Estimates, from a fitted model

For each compound: ML-estimated Debye temperature [kelvins]; ML-estimated formation enthalpy [eV/atom]; ML-estimated melting point [kelvins]
HfTaZr (Im3̄m) 162, -0.07, 2083
Bi₃Mn₃S₈Ta₃ 187, -0.9, 1298
ScCo6Ge6 494, -0.36, 1412
LaIrSc 187, -0.72, 1524
Rb3PSe3 140, -1.1, 892
B₂LuNNi₂ 390, -0.77, 1921
B₀.₂Al₀.₈ 514, -0.07, 974
Ti3Al0.1Ga0.9 436, -0.32, 1711
BrCsO₂ 146, -0.8, 603
IrSi₃Y (Cmmm) 383, -0.8, 1783
CuGePr (P6/mmm) 296, -0.70, 1524
O₆RuSmTa 400, -2.7, 1852
Ge₃Sb₄SnTe₁₀ 177, -0.19, 771
Co₅DyErGdHoTb 231, -0.27, 1325
As₁₂Os₄Sm 347, -0.40, 1688
Ti2PtNi 273, -0.63, 1674
Co₄P₂Tm 437, -0.8, 1687
B₂GeO₆Zn 660, -2.3, 1342
Na₁.₆Al₀.₉₈Si₀.₄Ga₀.₀₁₄ 345, -0.14, 867
KNb₄Ni₃O₁₂ 508, -2.4, 1775
Fe₂O₃Sr 404, -2.0, 1675
GeIr₅Si 272, -0.33, 1770
Cu₂FeGeTe₄ 214, -0.15, 897
Ni₂O₄Te 399, -1.2, 1474
As₁₆Ce₁₂CoMn₇ 258, -1.2, 1636
Mn₂Sb₀.₉₇Bi₀.₀₃ 222, -0.10, 1186
YHg6V6 (P6/mmm) 271, -0.02, 1354
Cd₄Ga₂Te₁₀Zn₃ 185, -0.50, 1139
B₂NbNi₂Sc 537, -0.67, 1899
B₄MnSc 963, -0.71, 2392
PtInSe₀.₂S₀.₈ 253, -0.60, 1294
CeRhSb₀.₉₉Te₀.₀₁ 239, -1.1, 1633